AuLi4 (I4/m), neutral Au vacancy, in the gold-rich limit
functional: ML-r2SCAN meta-GGA
formation energy: 2.04 eV

Zr8C3O2 (C2/m), neutral O vacancy, in the oxygen-rich limit
functional: ML-r2SCAN meta-GGA
formation energy: 5.95 eV

Fe (P63/mmc), dilute W solute
functional: ML-r2SCAN meta-GGA
E_sol relative to the pure solute element: 0.42 eV

amorphous B2O3-HfO2-SiO2-ZrO2 (22.4 mol% HfO2, 17.9 mol% SiO2 and 10.4 mol% ZrO2, balance B2O3)
functional: ML-r²SCAN+rVV10
remark: a learned potential made the glass
density ρ: 3.40 g/cm3

As2S3 (Cc)
functional: ML-HSE06 hybrid DFT
estimated electronic band gap: 2.62 eV

NaBa2AlS4 (P21/m)
functional: ML-r2SCAN meta-GGA
ΔHf: -1.95 eV atom⁻¹

double-layer NaRe2O4F7
functional: ML-r²SCAN+rVV10
remark: this method failed a lab check
separation energy per unit area: 0.291 J/m^2

amorphous La0.7Al0.3O1.5 on Ge7Sn
functional: ML-r²SCAN with hybrid band edges
remark: a learned potential made the glass; this method failed a lab check
ΔEc (La0.7Al0.3O1.5 relative to Ge7Sn): 3.32 eV

NiMn3N (P-4m2)
functional: ML-r2SCAN meta-GGA
shear modulus: 74 GPa

Co3K2S4 (Fmmm), (0 0 1) facet
functional: ML-r²SCAN+rVV10
surface formation energy: 0.27 J/m^2

amorphous Si1O0.44N1.04 on Si
functional: ML-r²SCAN with hybrid band edges
remark: a learned potential made the glass; this method failed a lab check
ΔEc (Si1O0.44N1.04 relative to Si): 2.10 eV

Ga2SiO3 (Cmc21), (0 1 0) facet
functional: ML-r2SCAN meta-GGA
vacuum work function: 4.45 eV